Estimated by a model fitted to DFT

Formula  Method  Remark  Ideal work of separation [J/m^2]
cubic NdHg (111) deposited on hexagonal hafnium diboride (10-11)  estimated r2SCAN+rVV10  -  2.5
trigonal Co2AlSi2 (01-11) deposited on tetragonal CaGeN2 (100)  estimated r2SCAN+rVV10  this method failed a lab check: work of separation  2.4
cubic ScRh3 (100) deposited on cubic xenon (111)  estimated r2SCAN+rVV10  this method failed a lab check: work of separation  0.3
Fm-3m ZrN(100) on P6/mmm NbAu2(10-10)  estimated r2SCAN+rVV10  -  2.7
cubic palladium (111) deposited on tetragonal dimolybdenum boride (211)  estimated r2SCAN+rVV10  -  4.7
cubic cesium bromide (100) deposited on orthorhombic osmium diphosphide (101)  estimated r2SCAN+rVV10  -  0.5
cubic ErMg (100) deposited on trigonal ditantalum nitride (0001)  estimated r2SCAN+rVV10  -  3.8
cubic trinickel silicide (100) deposited on tetragonal barium hydride iodide (001)  estimated r2SCAN+rVV10  this method failed a lab check: work of separation  0.9
cubic cobalt monosilicide (111) deposited on hexagonal thallium (10-11)  estimated r2SCAN+rVV10  -  2
cubic diiridium phosphide (100) deposited on hexagonal titanium diboride (10-12)  estimated r2SCAN+rVV10  -  5.7
ruthenium aluminide (110)/silica (0001) (quartz structure)  estimated r2SCAN+rVV10  this method failed a lab check: a work of adhesion's change between two substrates  0.3
Cmc21 BaZnF4(010) on Pnma Sr3GeO(100)  estimated r2SCAN+rVV10  -  0.8